According to ML-PBEsol + spin-orbit coupling, NbPd2 (Fd-3m) has a resistivity ρ at 300 K of 24.5 μΩ·cm.
At the ML-r²SCAN level, Mg4Bi3 (I-43d) shows a resistivity ρ at 300 K of 84 μΩ·cm.
According to ML-PBEsol, Eu4H9 (I4/mmm) has a resistivity ρ at 300 K of 45.6 μΩ·cm.
According to ML-r²SCAN, YLaIn2 (I4/mmm) has a resistivity ρ at 300 K of 45.7 μΩ·cm.
At the ML-r²SCAN level, CaZn2Ru2Ge2 (P-6m2) shows a resistivity ρ at 300 K of 33.4 μΩ·cm.
According to ML-r²SCAN, Co4As3Te5 (C2/m) has a resistivity ρ at 300 K of 51 μΩ·cm.
At the ML-PBEsol level, Li2Sc6SnTe15 (P3m1) shows a resistivity ρ at 300 K of 74 μΩ·cm.
According to ML-r²SCAN, LaHfIn (Pnma) has a resistivity ρ at 300 K of 136 μΩ·cm.
At the ML-PBEsol + spin-orbit coupling level, La2Sn3 (P4/mbm) shows a resistivity ρ at 300 K of 76 μΩ·cm.
According to ML-r²SCAN, ErIrSn (Pnma) has a resistivity ρ at 300 K of 48 μΩ·cm.
At the ML-r²SCAN level, Ca2Nb4AlC (C2/m) shows a resistivity ρ at 300 K of 66 μΩ·cm.
According to ML-PBEsol + spin-orbit coupling, CrNi5Zn4 (P4/mmm) has a resistivity ρ at 300 K of 16.8 μΩ·cm.
At the ML-r²SCAN level, AgNb2O5 (Cmcm) shows a resistivity ρ at 300 K of 96 μΩ·cm.
According to ML-r²SCAN, VSi2Ru (R3) has a resistivity ρ at 300 K of 101 μΩ·cm.
According to ML-PBEsol, Ba7Ta8O24 (I4/mmm) has a resistivity ρ at 300 K of 13.7 μΩ·cm.
According to ML-r²SCAN, BaNiSi2 (Cmcm) has a resistivity ρ at 300 K of 38.1 μΩ·cm.
According to ML-r²SCAN, CsPt9CGeSb2 (Amm2) has a resistivity ρ at 300 K of 51 μΩ·cm.
According to ML-r²SCAN, LuCuIn (P-62m) has a resistivity ρ at 300 K of 20.7 μΩ·cm.
According to ML-r²SCAN, CsCe2NCl3 (P4/mmm) has a resistivity ρ at 300 K of 84 μΩ·cm.
At the ML-r²SCAN level, Y2MgAl3 (P63/mmc) shows a resistivity ρ at 300 K of 34.2 μΩ·cm.
According to ML-PBEsol + spin-orbit coupling, La6Pb3O2 (I4/mmm) has a resistivity ρ at 300 K of 82 μΩ·cm.
At the ML-r²SCAN level, Zr6O (P-31m) shows a resistivity ρ at 300 K of 59 μΩ·cm.
According to ML-r²SCAN, La2P3Al5 (P4mm) has a resistivity ρ at 300 K of 32.6 μΩ·cm.
At the ML-r²SCAN level, Ba3Sr2InAl5 (P-6m2) shows a resistivity ρ at 300 K of 94 μΩ·cm.
According to ML-r²SCAN, Li9Ti3Nb3PN8 (Cmcm) has a resistivity ρ at 300 K of 39.1 μΩ·cm.
At the ML-r²SCAN level, Ga4Bi3As (P-43m) shows a resistivity ρ at 300 K of 50 μΩ·cm.
At the ML-PBEsol level, TaCu2 (I-43m) shows a resistivity ρ at 300 K of 28.4 μΩ·cm.
At the ML-PBEsol level, Fe3Ni20Ga6 (Fm-3m) shows a resistivity ρ at 300 K of 15.3 μΩ·cm.
According to ML-PBEsol + spin-orbit coupling, MoIr (Pmma) has a resistivity ρ at 300 K of 12.2 μΩ·cm.
According to ML-PBEsol + spin-orbit coupling, Ga3IrPt2W3 (Cm) has a resistivity ρ at 300 K of 58 μΩ·cm.
At the ML-r²SCAN level, Ge3Se2 (R-3m) shows a resistivity ρ at 300 K of 64 μΩ·cm.
According to ML-PBEsol, Cu6ZnIn (P-6m2) has a resistivity ρ at 300 K of 4.7 μΩ·cm.